Estimates, from a fitted model

ML-estimated volume per atom [Å³]:
Li$_{0.94}$Na$_{0.06}$CrO$_2$ is 8.80
GdFe$_{0.06}$F$_{2.94}$ (P6$_3$/m) is 12.95
BaNiGe$_2$ is 22.0
Mg$_2$S is 19.91
C21H21SO is 9.73
Eu$_5$Al$_3$ (I4/mcm) is 31.6
Pr$_5$Ga$_2$Cl$_9$ is 28.2
KCrAs$_2$S$_7$ is 23.8
Co9PrSb4 is 15.24
La$_3$Ta$_2$N$_5$O$_2$ is 14.31
TlGeZnBr$_7$ is 32.5
BaFeAg$_8$Hg$_2$F$_{16}$ is 15.21
Hg$_{0.8}$Cd$_{0.2}$Cr$_2$S$_4$ is 19.12
H7S2N6Cl is 11.32
NaSbH6 is 14.21
SiHf$_2$F$_{12}$ is 13.33
ZrAs$_{1.59}$Se$_{0.3315}$S$_{0.0585}$ (P4/nmm) is 19.26
Ga1.974Ni0.026O3 is 10.40
Ca2Cd3O15P4 is 12.36
K$_2$InSi$_4$CsO$_{11}$ is 15.45
NaMnI$_3$ is 35.2
KDy$_2$Cu$_3$S$_5$ is 20.3
Pr$_2$CrH$_2$Cl$_5$O is 20.2
CsLiS is 26.5
RbCeAgP$_2$O$_7$F$_2$ is 15.08
LiSiF5 is 11.62
Rb$_2$Ni$_2$W$_3$O$_{12}$ is 15.56
Ba$_3$GeBr$_2$ is 39.3
CuSCoO is 13.27
NaGe2Au2 is 19.95
Cs$_2$Ni$_2$(SeO$_4$)$_3$ is 16.27
Dy$_{1.4}$La$_{0.6}$Zr$_2$O$_7$ is 13.52